Estimated by a model fitted to DFT

| formula | functional | remark | work of interfacial separation [J m⁻²] |
|---|---|---|---|
| PtCoO2 (0001) [R-3m] on a BaCu2O2 (100) [I4_1/amd] substrate | ML-predicted r2SCAN+rVV10 | this method failed a lab check: work of separation | 2.5 |
| P6/mmm YB2(11-20) on Fm-3m KBr(110) | ML-predicted r2SCAN+rVV10 | this method failed a lab check: work of separation | 0.6 |
| Fd-3m TiW(100) [bcc (100)] on P63cm YInO3(10-10) | ML-predicted r2SCAN+rVV10 | this method failed a lab check: work of separation | 2.9 |
| NiSb (0001) [P6_3/mmc] on a SrGa2Te4 (010) [Cccm] substrate | ML-predicted r2SCAN+rVV10 | this method failed a lab check: work of separation | 1 |